# Learned estimates of DFT results for possibly hypothetical materials (not calculations)

(0 0 1) CdIn2SeS3 surface in P2/m, from the bulk band edges | ML-hybrid DFT (HSE06) | ionization potential 6.87 eV
(21-31) Ca3As2P surface in R3, from the bulk band edges | ML-r2SCAN+rVV10 | ionization potential 3.66 eV
(1 1 0) Ca2SrScN3 surface in P4/mmm, from the bulk band edges | ML-DFT (r2SCAN) | ionization potential 2.65 eV
GaGeTe in R-3m, (01-18) surface, from the bulk band edges | ML-r2SCAN+rVV10 | ionization potential 4.63 eV
Cu2MgSiTe3Se in Cm, (010) surface, from the bulk band edges | ML-r2SCAN+rVV10 | ionization potential 5.30 eV
YSbO2(SO3)2 in Aem2, (110) surface, from the bulk band edges | ML-DFT (r2SCAN) | ionization potential 7.43 eV
(1 0 0) KFeSi2O6 surface in C2/c, from the bulk band edges | ML-hybrid DFT (HSE06) | ionization potential 5.71 eV
(0 1 0) NaLi2PO4 surface in Pmn2_1, from the bulk band edges | ML-DFT (r2SCAN) | ionization potential 6.26 eV
Zr2N2O in P-3m1, (0001) surface, from the bulk band edges | ML-hybrid DFT (HSE06) | ionization potential 6.66 eV
(2 1 1) Si3O3N2 surface in Ima2, from the bulk band edges | ML-DFT (r2SCAN) | ionization potential 7.63 eV
Gd2O2(SeO4) in C2/c, (0 0 1) surface, from the bulk band edges | ML-DFT (r2SCAN) | ionization potential 6.05 eV
(0 0 1) ScFeO3 surface in Pnma, from the bulk band edges | ML-r2SCAN+U | ionization potential 5.99 eV
Mg5ZnO6 in C2/m, (111) surface, from the bulk band edges | ML-DFT (r2SCAN) | ionization potential 5.14 eV
SbAsSe3 in P3m1, (10-12) surface, from the bulk band edges | ML-r2SCAN+rVV10 | ionization potential 5.02 eV
(1 1 0) ScGeF7 surface in Imma, from the bulk band edges | ML-DFT (r2SCAN) | ionization potential 11.02 eV
(0 0 1) MgTeO4 surface in P2/c, from the bulk band edges | ML-hybrid DFT (HSE06) | ionization potential 8.97 eV
CaAl2O4 in P21, (10-2) surface, from the bulk band edges | ML-DFT (r2SCAN) | ionization potential 7.08 eV
AlIrSe3 in Pnma, (110) surface, from the bulk band edges | ML-hybrid DFT (HSE06) | ionization potential 5.96 eV
(4 0 1) NaLiMnO3 surface in C2/m, from the bulk band edges | ML-r2SCAN+U | ionization potential 5.22 eV
ScTiO3 in R-3, (0001) surface, from the bulk band edges | ML-r2SCAN+U | ionization potential 4.14 eV
(0 0 1) InNb4Br11 surface in Pmma, from the bulk band edges | ML-hybrid DFT (HSE06) | ionization potential 5.13 eV
(1 1 1) MgV4O10 surface in Pmm2, from the bulk band edges | ML-DFT (r2SCAN) | ionization potential 6.42 eV
Sr7Hf(GaO3)6 in R-3, (11-20) surface, from the bulk band edges | ML-hybrid DFT (HSE06) | ionization potential 5.19 eV
Ba12Ca7SnSe2S18 in Pba2, (110) surface, from the bulk band edges | ML-hybrid DFT (HSE06) | ionization potential 4.18 eV